Estimated by a model fitted to DFT

Crystal  Space group  Case  Method  Result
4H-SiC  P63mc  Ge on Si's site next to Sn on C's site  ML-estimated hybrid DFT (HSE06)  pair binding energy for Ge_Si⁰ + Sn_C⁺ ⇌ (Ge_Si-Sn_C)⁺ (positive = bound) -0.07 eV
monoclinic HfO2  P21/c  Li on Hf's site next to interstitial Cu  estimated hybrid DFT (HSE06)  pair binding energy for Li_Hf³⁻ + Cu_i²⁺ ⇌ (Li_Hf-Cu_i)⁻ (positive = bound) 2.9 eV
α-quartz SiO2  #154  B replacing Si complexed with Ag replacing Si (B_Si–Ag_Si)  estimated hybrid DFT (HSE06)  pair binding energy for Ag_Si²⁻ + B_Si⁻ ⇌ (Ag_Si-B_Si)³⁻ (positive = bound) -0.58 eV
ordered Hf0.5Zr0.5O2  #7  interstitial C complexed with N replacing O (C_i–N_O), ordered arrangement of the alloy atoms  estimated hybrid DFT (HSE06)  pair binding energy for EF at midgap (positive = bound) 2.32 eV
anatase (TiO2)  -  Mg replacing Ti complexed with I replacing O (Mg_Ti–I_O)  ML-predicted hybrid DFT (HSE06)  pair binding energy for I_O⁺ + Mg_Ti²⁻ ⇌ (I_O-Mg_Ti)⁻ (positive = bound) 0.63 eV
2H-MoS2  #194  Na replacing Mo complexed with La replacing Mo (Na_Mo–La_Mo)  estimated hybrid DFT (HSE06)  pair binding energy for neutral pair from neutral constituents (positive = bound) 1.95 eV
theta-Al2O3  -  Hf replacing Al complexed with Cl replacing O (Hf_Al–Cl_O)  surrogate hybrid DFT (HSE06)  pair binding energy for Cl_O⁺ + Hf_Al⁺ ⇌ (Cl_O-Hf_Al)²⁺ (positive = bound) -0.65 eV
antiferrodistortive SrTiO3  -  F replacing O complexed with Be replacing Ti (F_O–Be_Ti)  estimated hybrid DFT (HSE06)  pair binding energy for neutral pair from neutral constituents (positive = bound) 2.69 eV
wurtzite GaN  P63mc  Ag on Ga's site next to Sb on Ga's site  ML-hybrid DFT (HSE06)  pair binding energy for Ag_Ga⁰ + Sb_Ga²⁺ ⇌ (Ag_Ga-Sb_Ga)²⁺ (positive = bound) 0.26 eV
h-BN  -  interstitial Na complexed with interstitial F (Na_i–F_i)  ML-estimated hybrid DFT (HSE06)  pair binding energy for F_i⁻ + Na_i⁺ ⇌ (F_i-Na_i)⁰ (positive = bound) 1.76 eV
alpha-quartz GeO2  -  Sb replacing Ge complexed with Hf replacing Ge (Sb_Ge–Hf_Ge)  ML-predicted hybrid DFT (HSE06)  pair binding energy for Fermi level at the host's own trapped hole's level (positive = bound) -0.08 eV
zinc-blende GaAs  -  Ta replacing Ga complexed with Se replacing As (Ta_Ga–Se_As)  ML-hybrid DFT (HSE06)  pair binding energy for Se_As⁺ + Ta_Ga⁺ ⇌ (Se_As-Ta_Ga)²⁺ (positive = bound) -0.25 eV